Approximate values from a learned model for real and hypothetical materials

Calculations on AsNiSi3 (Cmmm) with ML-r2SCAN yield a shear modulus G of 59 GPa.